Formula & Space group & Theory & Drude plasma energy ħΩ_p [eV] \\
\hline
cubic NiS$_{4}$N & Pa-3, no. 205 & ML-r²SCAN & 1.48 \\